Neural-network predictions for possibly hypothetical materials (not first-principles results):

- Ba3Li8CdSn8Te16 in R-3m, No. 166: ML-r2SCAN+rVV10 (remark: without LO-TO splitting) highest Γ-point phonon frequency 328 cm-1
- KLiCd2Si4O10F2 in C2/m, No. 12, (0 0 1) surface plane: ML-DFT (PBEsol) ionization potential 6.20 eV
- BaZnSbTe4 in Pccm, No. 49, (0 1 0) surface plane: ML-r2SCAN+rVV10 surface energy σ 0.33 J/m²
- C3H4EuN4O3 in P21/c, No. 14: ML-r2SCAN+rVV10 mh 41 mₑ
- Sb in Cu at 450 K: ML-r2SCAN meta-GGA free energy of solute segregation to grain boundaries -0.75 eV
- Y0.61P0.08Se0.31 glass: ML-r2SCAN+rVV10 (remark: a learned potential made the glass) ΔE_form -1.29 eV per atom
- SrIrAl2 in Pnma, No. 62: ML-r2SCAN meta-GGA plasma frequency 2.44 eV
- Re3B4 in P-3m1, (0001) surface: an ML model of the study of adsorption in HSE06 (starting from r2SCAN+rVV10's structures) O adsorption energy (HSE06) -0.38 eV
- H24C31N2O7 in Ama2, No. 40: ML-PBE0 εs 3.62
- ZrW2/CdZnTe2(110) Schottky contact: ML-r2SCAN with HSE06 band edges (remark: this method failed a lab check) Ec − EF at the interface 0.36 eV
- NiBe4In in F-43m, No. 216: ML-r2SCAN meta-GGA intrinsic resistivity at 300 K 16.0 micro-ohm cm
- NaBa3TaO6 in R-3c: ML-HSE06 hybrid DFT ion-clamped dielectric constant 3.68
- Na2SnPdSe2O2 in P1, No. 1: ML-r2SCAN meta-GGA electron band mass 0.71 mₑ
- Os(0001) on ZnO(11−20): ML-r2SCAN+rVV10 (remark: this method failed a lab check) interface separation energy 1.80 J/m²
- LuCaO4 in C2/c, No. 15, interchange of one Ca atom and one Lu atom, charge: 0: ML-r2SCAN meta-GGA defect formation energy E_form of a closely spaced antisite pair 0.88 eV
- Rb3Sc2F9 in R-3c: ML-r2SCAN and r2SCAN+rVV10 ion-clamped dielectric constant 2.14
- Fe7Co4Ga in P4/mmm, No. 123, (1 1 0) surface plane: ML-r2SCAN meta-GGA surface energy σ 2.43 J/m²
- BeS in P63mc, No. 186, migration of the Be interstitial, ion charge: 2, path: the easiest: ML-HSE06 on a learned potential's paths diffusion barrier 0.63 eV
- amorphous LaTaO4/GaSb gate stack: ML-r2SCAN with hybrid band edges (remark: a learned potential made the glass; this method failed a lab check) conduction band offset (LaTaO4 relative to GaSb) 2.06 eV
- Os in P63/mmc, dilute Ni solute: ML-r2SCAN meta-GGA heat of solution ΔH_sol from the pure element 0.86 eV
- HfSe2O8 in P-3m1, No. 164, (0001) surface plane, from the bulk band edges: ML-r2SCAN+rVV10 ionization potential 9.43 eV
- Hg3BeS4 in Pmn21, No. 31, temperature: 300: ML-r2SCAN meta-GGA Tr(κL)/3 of the isotopically pure material at 300 K (BTE, r2SCAN functional) 0.60 W/(m·K)
- NaGa3Si2F18 in P-3m1: ML-r2SCAN meta-GGA shear modulus G 31.1 GPa
- PtF4 in Fdd2, No. 43: ML-r2SCAN meta-GGA electron band mass 5.1 mₑ
- Mg8TaAl5PdAu5 in Cmmm, No. 65: ML-r2SCAN meta-GGA estimated energy band gap 0.00 eV
- Pt(110)/monolayer Bi2Te3: ML-r2SCAN+rVV10 with HSE06 band edges (remark: this method failed a lab check) Ec − EF at the interface -0.45 eV
- Nb0.5Bi0.45Ti0.05O2.025 glass: ML-r2SCAN+rVV10 (remark: a learned potential made the glass) ΔE_form -2.34 eV per atom
- MgInVO4 in C2/m, No. 12: ML-r2SCAN+U heat of formation -2.45 eV per atom
- Zn2OS in R3m, No. 160, O interstitial: ML-r2SCAN with HSE06 band edges (remark: further charges may be stable) trap level Et − Ev (0/+1) 0.51 eV
- Mg2HgCdSe4 in I-42m, No. 121, substitutional In impurity at the Cd site: ML-DD-RSH-CAM (remark: further charges may be stable) trap level Et − Ev (0/+1) 2.57 eV
- CdSTe (Te content 25%)/InAlAs (In content 50%) heterojunction, strained to InP (001): ML-HSE06 with spin–orbit coupling (remark: this method failed a lab check) band offset VBM(CdS0.75Te0.25) − VBM(In0.5Al0.5As) -0.39 eV
- InWN3 in Pna21, No. 33, (2 1 0) surface plane: ML-r2SCAN+D4 ionization potential 5.86 eV